| Formula | Symmetry | Method | Result |
|---|---|---|---|
| CaMnHfO4 | Cc | ML-HSE06, on the structure from r²SCAN+U | high-frequency dielectric constant (HSE06) 3.77 |
| orthorhombic Li3CdP13 | Pna2_1 | ML-r2SCAN meta-GGA | ε_∞ 7.63 |